SiO [Fm-3m] by ML-DFT (r2SCAN) → predicted electronic band gap 0.00 eV
Al5 Co2 La1 [P4/mmm] by ML-DFT (r2SCAN) → predicted electronic band gap 0.00 eV